| Formula | Symmetry | Method | Result |
|---|---|---|---|
| Ga4Si3HgN8 | R-3 | ML-r²SCAN, averaged at 300 K, over all directions | ⟨mh*⟩ 1.32 m_0 |
| PbNb7K7O8F28 | R-3c | ML-r²SCAN+rVV10 | hole mass 13.5 m_0 |
| AlLiSeS | Pmm2 | ML-r²SCAN+rVV10 | hole mass 0.80 m_0 |
| H26C9N8O6 | P21/c | ML-r²SCAN+rVV10 | hole mass 9.5 m_0 |
| MoMgF6 | R-3 | ML-r²SCAN+rVV10 | hole mass 17.2 m_0 |
| MnCuRbSe2 | I-4m2 | ML-HSE06 + spin-orbit coupling | hole mass 1.03 m_0 |
| Sn2Bi6Ba3O16 | Cmme | ML-r²SCAN+U | hole mass 2.87 m_0 |
| TaBa3KO6 | R-3c | ML-DFT (r2SCAN) | hole mass 5.4 m_0 |
| InGeSbO6 | P321 | ML-r²SCAN+rVV10 | hole mass 6.3 m_0 |
| AlInMgSe2S2 | P1 | ML-DFT (r2SCAN) | hole mass 1.64 m_0 |
| HfBa3O5 | P4/mmm | ML-DFT (r2SCAN) | hole mass 1.63 m_0 |
| C6H12N2O7Te | P-1 | ML-DFT (r2SCAN) | hole mass 6.0 m_0 |
| Hf2Ba3O7 | Cmc21 | ML-r²SCAN+U | hole mass 5.8 m_0 |
| C26H26N2O3S | P1 | ML-r²SCAN+rVV10 | hole mass 13.0 m_0 |
| LaInS2 | P63/mmc | ML-r²SCAN+rVV10 | hole mass 0.43 m_0 |
| GaMnF5 | C2/c | ML-r²SCAN+U | hole mass 10.6 m_0 |
| WCrAlO6 | P42nm | ML-r²SCAN+U | hole mass 6.7 m_0 |
| In8MgCa3O16 | Fd-3m | ML-r²SCAN+U | hole mass 5.4 m_0 |
| Mo5MnY18O36 | P-1 | ML-r²SCAN+U | hole mass 13.5 m_0 |
| CdTlRbK2Cl6 | C2/m | ML-r²SCAN+rVV10 | hole mass 2.86 m_0 |
| BiGaO2(CO3) | P-1 | ML-r²SCAN+rVV10, averaged at 300 K | ⟨mh*⟩ 2.27 m_0 |
| SnCoNiF6 | P312 | ML-r²SCAN+U | hole mass 1.83 m_0 |
| Sn2Sr3GeSe4S3 | P21/c | ML-r²SCAN+rVV10 | hole mass 0.78 m_0 |
| Pu2LiKS5 | I4/mcm | ML-DFT (r2SCAN) | hole mass 1.60 m_0 |